Calculated results with some random noise added

approximate hybrid DFT (HSE06) predicts that a Zr dopant on a Hf site paired with a C dopant on an O site (Zr$_\text{Hf}$–C$_\text{O}$) in HfO$_{2}$ (space group Pca2$_{1}$) has an E$_{b}$ (neutral pair from neutral constituents, energy released on pairing) of 0.18 eV.